Estimates for ideal, clean interfaces

MoSi2(001) (I4/mmm)/NiO(100) (Fm-3m) by surrogate r2SCAN+rVV10 (remark: this method failed a lab check: work of separation) => ideal work of separation 1.4 J/m2
P63/mmc Pt2Si3(0001) on Im-3m Li(110) by surrogate r2SCAN+rVV10 => ideal work of separation 2.3 J/m2
ZrMo2(110) (Fd-3m)/V2AlC(0001) (P63/mmc) by surrogate r2SCAN+rVV10 => ideal work of separation 4.5 J/m2
Sn(100)/CdF2(111) by surrogate r2SCAN+rVV10 (remark: this method failed a lab check: a work of adhesion's change between two substrates) => ideal work of separation 0.5 J/m2
LaVO4(001) (P21/c)/Ag2BaSnS4(001) (I222) by surrogate r2SCAN+rVV10 => ideal work of separation 0.7 J/m2
AgCl(110) (Fm-3m)/WO3(001) (P4/nmm) by surrogate r2SCAN+rVV10 => ideal work of separation 0.4 J/m2
P63/mmc V2AlC(0001) on P312 SrGeTeO6(11-20) by surrogate r2SCAN+rVV10 (remark: this method failed a lab check: work of separation) => ideal work of separation 4.7 J/m2
V(110)/HfC(001) by surrogate r2SCAN+rVV10 (remark: this method has passed no lab check, and failed one on pairs that react) => ideal work of separation 3.8 J/m2
Pd4S(100) (P-421c)/SiC(111)B (F-43m) by surrogate r2SCAN+rVV10 (remark: this method failed a lab check: work of separation) => ideal work of separation 3.7 J/m2
Fm-3m PbSe(100) on F-43m BP(110) by surrogate r2SCAN+rVV10 => ideal work of separation 0.5 J/m2
Sr(111)/HfN(001) by surrogate r2SCAN+rVV10 (remark: this method has passed no lab check, and failed one on pairs that react) => ideal work of separation 1.1 J/m2
CaCN2(11-20) (R-3m)/HfO2(101) (P42/nmc) by surrogate r2SCAN+rVV10 => ideal work of separation 1.2 J/m2